Values estimated by a neural network for real and hypothetical materials

We ran ML-HSE06 on Li8PtO6 (space group R-3) and found that its predicted VBM–CBM gap is 4.10 eV.